1. Cs2Cd3Se4 [P42/mcm]: ML-HSE06 hybrid DFT predicted Eg 2.44 eV
2. LuMn3VPbCl18 [P1]: ML-HSE06 hybrid DFT predicted Eg 1.34 eV
3. InN (11-20) [P63mc]/Ge (100) [Fd-3m]: ML-r2SCAN+rVV10 with HSE06 band edges valence band offset (InN relative to Ge) -1.44 eV
4. Cu2Ir4Al3 [P-3m1, #164]: ML-r2SCAN meta-GGA formation enthalpy -0.62 eV atom⁻¹
5. Ac12Ge2Bi13Se13 [P-3m1], (0001) surface: ML-r2SCAN+rVV10 surface energy per unit area 0.44 J m⁻²
6. a-Al0.47Si0.43Sr0.1OxNy (N/(N+O) = 0.35): ML-r2SCAN meta-GGA (remark: a learned potential made the glass) predicted E_gap (incl. tail states) 3.34 eV
7. Li3PrH6 [R-3]: ML-r2SCAN meta-GGA high-frequency dielectric constant 4.13
8. GdNiSb2(110) surface [P4/nmm, #129]: ML-r2SCAN meta-GGA work function Φ 4.20 eV
9. zinc hexafluoroantimonate [P-1, #2], at 300 K: ML-r2SCAN+rVV10 lattice thermal conductivity without isotope scattering 1.70 W/(m K)
10. MgSb2(110) surface [P43212, #96]: ML-RPBE E_ads of CO (RPBE) -0.34 eV
11. TiO2 (112) [I41/amd] deposited on InSe (0001) [P-6m2]: ML-r2SCAN+rVV10 (remark: this method failed a lab check) work of separation per unit area 0.24 J m⁻²
12. TaN (10-10) [P-6m2]/Cu2CdSnS4 (001) [I-42m] interface: ML-r2SCAN+rVV10 with HSE06 band edges (remark: this method failed a lab check) electron injection barrier 0.69 eV